# Neural-network predictions for known or invented materials (not simulated directly)

At the ML-DFT (r2SCAN) level, Y2Fe3Ge (P63/mmc) (remark: without LO-TO splitting) shows a highest phonon wavenumber at q = 0 (without LO–TO splitting) of 259 cm-1.